Predictions of a model fitted to DFT for possibly hypothetical materials (not calculations)

melt-quenched amorphous Sb<sub>13</sub>Te<sub>41</sub>S<sub>46</sub> (at.%) | ML-r²SCAN+rVV10 (remark: a learned potential made the glass) | per-atom formation energy: 0.04 eV per atom